Estimates for ideal, clean interfaces

{"compound": "Pm-3n V3Sb(110) on P63/mmc Ru(10-11)", "method": "estimated r2SCAN+rVV10", "work of separation [J m⁻²]": 5.91}
{"compound": "SnSe2 (0001)/BAs (111)B", "method": "estimated r2SCAN+rVV10", "work of separation [J m⁻²]": 0.97}
{"compound": "I4/mmm In(101) on P-3m1 MgBe2N2(0001)", "method": "estimated r2SCAN+rVV10", "remark": "this method failed a lab check: work of separation", "work of separation [J m⁻²]": 0.45}
{"compound": "Sc3InN (110)/hexagonal BN (0001)", "method": "estimated r2SCAN+rVV10", "remark": "this method failed a lab check: work of separation", "work of separation [J m⁻²]": 0.55}
{"compound": "ZrH2 (112)/Nb (100)", "method": "estimated r2SCAN+rVV10", "work of separation [J m⁻²]": 3.42}
{"compound": "Ga2Se3 (010)/Cu2ZnGeS4 (110)", "method": "estimated r2SCAN+rVV10", "work of separation [J m⁻²]": 0.9}
{"compound": "GaSb (100)/HfPdSn (100)", "method": "estimated r2SCAN+rVV10", "work of separation [J m⁻²]": 2.57}
{"compound": "HfB2 (0001)/AuSn (0001)", "method": "estimated r2SCAN+rVV10", "work of separation [J m⁻²]": 3.38}
{"compound": "Fm-3m Ni(110) on Pm-3m LuPd(100)", "method": "estimated r2SCAN+rVV10", "work of separation [J m⁻²]": 4.23}
{"compound": "Ta (100)/Sc2Si2O7 (010)", "method": "estimated r2SCAN+rVV10", "remark": "this method failed a lab check: work of separation", "work of separation [J m⁻²]": 1.64}
{"compound": "Pb (111)/molybdenum disilicide-type MoSi2 (101) stack", "method": "estimated r2SCAN+rVV10", "remark": "this method has passed no lab check, and failed one on pairs that react", "work of separation [J m⁻²]": 1.49}
{"compound": "Sm (0001)/BP (110)", "method": "estimated r2SCAN+rVV10", "remark": "this method failed a lab check: work of separation", "work of separation [J m⁻²]": 2.87}
{"compound": "NiSb (10-11)/CsICl2 (01-12)", "method": "estimated r2SCAN+rVV10", "remark": "this method failed a lab check: work of separation", "work of separation [J m⁻²]": 1.11}
{"compound": "LaMg2 (111)/Zr2Ni (110)", "method": "estimated r2SCAN+rVV10", "work of separation [J m⁻²]": 2.31}
{"compound": "Ta2Se (001)/ZnSnF6 (11-20)", "method": "estimated r2SCAN+rVV10", "remark": "this method failed a lab check: work of separation", "work of separation [J m⁻²]": 0.47}
{"compound": "R-3m Ti5Al2C3(0001) on P63/mcm Zr5Ge3(10-10)", "method": "estimated r2SCAN+rVV10", "work of separation [J m⁻²]": 3.84}